Properties predicted by machine learning for known or invented materials (not simulated directly)

Within ML-DFT-r2SCAN, a neutral O vacancy in YBeTaO$_{5}$ in C2/c (O-rich) is found to have an energy of formation of 6.7 eV.
Within ML-DFT-r2SCAN, a neutral La vacancy in La$_{3}$YN$_{4}$ in Pmn2$_{1}$ (La-rich) is found to have an energy of formation of 6.8 eV.
A neutral O vacancy in Ti$_{2}$GeO$_{2}$ in C222$_{1}$ (O-rich) was studied in ML-DFT-r2SCAN, where its energy of formation equals 5.2 eV.
Within ML-DFT-r2SCAN, a neutral N vacancy in LaNd$_{4}$Y$_{3}$N$_{8}$ in C2 (N-rich) is found to have an energy of formation of 2.4 eV.
Within ML-DFT-r2SCAN, a neutral Si vacancy in Sc2Nb2SiC3 in P63/mmc (Si-rich) is found to have an energy of formation of 1.3 eV.
Within ML-DFT-r2SCAN, a neutral O vacancy in Zn$_{4}$B$_{6}$O$_{13}$ in I$\bar{4}$3m (O-rich) is found to have an energy of formation of 5.6 eV.
Within ML-DFT-r2SCAN, a neutral Ag vacancy in Ag$_{3}$Y$_{2}$AlSe$_{6}$ in I$\bar{4}$ (Ag-rich) is found to have an energy of formation of 0.5 eV.
A neutral Mg vacancy in CuMg2GaTe4 in I-42m (Mg-rich) was studied in ML-r2SCAN+rVV10, where its energy of formation equals 3.1 eV.
Within ML-r2SCAN+rVV10, a neutral S vacancy in dicerium trisulfide (Ce$_{2}$S$_{3}$) in Pnma (S-rich) is found to have an energy of formation of 3.8 eV.
A neutral As vacancy in LaAuZnAs2 in Cm (As-rich) was studied in ML-r2SCAN+rVV10, where its energy of formation equals 1.9 eV.
A neutral Te vacancy in Li$_{2}$CaSnTe$_{4}$ in P2$_{1}$ (Te-rich) was studied in ML-r2SCAN+rVV10, where its energy of formation equals 1.2 eV.
A neutral Ru vacancy in Y10Ag5Ru5C3N2 in Cm (Ru-rich) was studied in ML-DFT-r2SCAN, where its energy of formation equals 1.7 eV.
A neutral Pd vacancy in Pd5Si3 in P-3m1 (Pd-rich) was studied in ML-DFT-r2SCAN, where its energy of formation equals 1.3 eV.
A neutral Ge vacancy in Sc$_{3}$PtGe$_{3}$ in C2/m (Ge-rich) was studied in ML-DFT-r2SCAN, where its energy of formation equals 1.9 eV.
A neutral Fe vacancy in Fe3Ge in Fm-3m (Fe-rich) was studied in ML-DFT-r2SCAN, where its energy of formation equals 0.3 eV.
A neutral Se vacancy in NaCrSnSe4 in Pm (Se-rich) was studied in ML-r2SCAN+rVV10, where its energy of formation equals 1.8 eV.